{"formula": "RhBi2 on InAlAs2(110)", "xc": "ML-r2SCAN with HSE06 band edges", "remark": "this method failed a lab check", "electron Schottky barrier [eV]": 0.65}
{"formula": "ZrAl3 on GaSb(110)", "xc": "ML-r2SCAN with HSE06 band edges", "remark": "this method failed a lab check", "electron Schottky barrier [eV]": 0.33}
{"formula": "ZnSe(110) covered by WIr3", "xc": "ML-r2SCAN with HSE06 band edges", "remark": "this method failed a lab check", "electron Schottky barrier [eV]": 0.81}
{"formula": "AlN(0001) covered by CoAl", "xc": "ML-r2SCAN with HSE06 band edges", "remark": "this method failed a lab check", "electron Schottky barrier [eV]": 2.61}
{"formula": "BP(110) covered by TiB", "xc": "ML-r2SCAN with HSE06 band edges", "remark": "this method failed a lab check", "electron Schottky barrier [eV]": 1.27}
{"formula": "InGaAs2(001) covered by HfPd3", "xc": "ML-r2SCAN with HSE06 band edges", "remark": "this method failed a lab check", "electron Schottky barrier [eV]": 0.02}
{"formula": "AlGaAs2(001) covered by CoGa3", "xc": "ML-r2SCAN with HSE06 band edges", "remark": "this method failed a lab check", "electron Schottky barrier [eV]": 0.88}
{"formula": "BP(001) covered by V2B3", "xc": "ML-r2SCAN with HSE06 band edges", "remark": "this method failed a lab check", "electron Schottky barrier [eV]": 1.20}
{"formula": "AlGaAs2(001) covered by Ta2AlC", "xc": "ML-r2SCAN with HSE06 band edges", "remark": "this method failed a lab check", "electron Schottky barrier [eV]": 0.68}
{"formula": "Pb on AlGaN2(000-1)", "xc": "ML-r2SCAN with HSE06 band edges", "remark": "this method failed a lab check", "electron Schottky barrier [eV]": 2.77}
{"formula": "β-Ga2O3(-201) covered by Zr5Ge3", "xc": "ML-r2SCAN with HSE06 band edges", "remark": "this method failed a lab check", "electron Schottky barrier [eV]": -0.21}
{"formula": "Sr on α-Ga2O3(0001)", "xc": "ML-r2SCAN with HSE06 band edges", "remark": "this method failed a lab check", "electron Schottky barrier [eV]": -0.07}
{"formula": "AlGaN2(0001) covered by V3Sb", "xc": "ML-r2SCAN with HSE06 band edges", "remark": "this method failed a lab check", "electron Schottky barrier [eV]": 1.00}
{"formula": "GaN(000-1) covered by AuAl2", "xc": "ML-r2SCAN with HSE06 band edges", "remark": "this method failed a lab check", "electron Schottky barrier [eV]": 1.05}
{"formula": "AlGaN2(0001) covered by Fe2B", "xc": "ML-r2SCAN with HSE06 band edges", "remark": "this method failed a lab check", "electron Schottky barrier [eV]": 1.86}
{"formula": "AlGaN2(10-10) covered by Pt2Sn3", "xc": "ML-r2SCAN with HSE06 band edges", "remark": "this method failed a lab check", "electron Schottky barrier [eV]": 2.13}
{"formula": "GaN(10-10) covered by HfGe2", "xc": "ML-r2SCAN with HSE06 band edges", "remark": "this method failed a lab check", "electron Schottky barrier [eV]": 0.59}
{"formula": "InGaP2(110) covered by Ti2Pd", "xc": "ML-r2SCAN with HSE06 band edges", "remark": "this method failed a lab check", "electron Schottky barrier [eV]": 0.75}
{"formula": "Si(111) covered by PdBi2", "xc": "ML-r2SCAN with HSE06 band edges", "remark": "this method failed a lab check", "electron Schottky barrier [eV]": 0.65}
{"formula": "Ti2Ga3 on 6H-SiC(0001)", "xc": "ML-r2SCAN with HSE06 band edges", "remark": "this method failed a lab check", "electron Schottky barrier [eV]": 0.73}
{"formula": "c-BN(001) covered by HfSn", "xc": "ML-r2SCAN with HSE06 band edges", "remark": "this method failed a lab check", "electron Schottky barrier [eV]": 3.09}
{"formula": "La5Si3 on 6H-SiC(0001)", "xc": "ML-r2SCAN with HSE06 band edges", "remark": "this method failed a lab check", "electron Schottky barrier [eV]": 0.83}
{"formula": "O-terminated diamond(110) covered by La5Si3", "xc": "ML-r2SCAN with HSE06 band edges", "remark": "this method failed a lab check", "electron Schottky barrier [eV]": 3.15}
{"formula": "β-Ga2O3(100) covered by Hf3Rh5", "xc": "ML-r2SCAN with HSE06 band edges", "remark": "this method failed a lab check", "electron Schottky barrier [eV]": 0.27}